Surrogate-model predictions

According to ML-HSE06, substitutional Ga on the Cu site adjacent to substitutional Mg on the Cu site in cuprite cuprous oxide has a binding energy (positive if they attract) (Ga_Cu(0) + Mg_Cu(+1) → Ga_Cu–Mg_Cu(+1)) of 0.31 eV.

According to ML-HSE06, C on O's site next to interstitial Co in wurtzite ZnO [P63mc] has a binding energy (positive if they attract) (Fermi level at the conduction band's bottom) of 1.24 eV.

At the ML-HSE06 level, substitutional Hf on the Ga site adjacent to substitutional Sn on the Ga site in gallium nitride shows a binding energy (positive if they attract) (Hf_Ga(+1) + Sn_Ga(+1) + 2 e⁻ → Hf_Ga–Sn_Ga(0)) of -0.31 eV.

At the estimated HSE06 level, La on Hf's site next to P on Hf's site in HfO2 [Pca21] shows a binding energy (positive if they attract) (La_Hf(-1) + P_Hf(-3) → La_Hf–P_Hf(-4)) of 0.11 eV.

At the ML-HSE06 level, substitutional Ga on the Al site adjacent to substitutional Y on the Al site in theta-alumina [C2/m, #12] shows a binding energy (positive if they attract) (Fermi level at the conduction band's bottom) of 0.01 eV.

At the ML-predicted HSE06 level, substitutional S on the O site adjacent to a Zr vacancy defect in baddeleyite (zirconia) shows a binding energy (positive if they attract) (S_O(0) + v_Zr(-2) → S_O–v_Zr(-2)) of 4.08 eV.

At the surrogate HSE06 level, C on Mo's site next to interstitial F in 2H-MoS2 [P63/mmc] shows a binding energy (positive if they attract) (C_Mo(-2) + F_i(-1) → C_Mo–F_i(-3)) of -0.47 eV.

At the ML-HSE06 level, substitutional Au on the Si site adjacent to a Si antisite on the C site in 4H-silicon carbide shows a binding energy (positive if they attract) (between neutral defects) of 1.68 eV.